orthorhombic Hf3SnC5 [Cmcm, orthorhombic] | ML-r2SCAN meta-GGA | E_coh: 7.10 eV atom⁻¹
MgLa3O(NbO4)3 [P21/m] | ML-r2SCAN+U shifted to the HSE06 gap | ideal solar cell efficiency for a 0.5 μm thick absorber with direct absorption only: 0.1 %